{"compound": "Sr2P2Se6", "space_group": "#14", "system": "neutral V_Se, Se-rich", "method": "ML-r2SCAN", "E_f [eV]": 1.12}
{"compound": "Ga3SbTe6", "space_group": "P21/m", "system": "neutral Sb vacancy, Sb-rich", "method": "ML-r2SCAN+rVV10", "E_f [eV]": 0.89}
{"compound": "Gd3MnSi2Ni2N5", "space_group": "#7", "system": "neutral V_N, N-rich", "method": "ML-r2SCAN", "E_f [eV]": 2.38}
{"compound": "RaHo2PdO5", "space_group": "#127", "system": "neutral V_Pd, Pd-rich", "method": "ML-r2SCAN", "E_f [eV]": 2.91}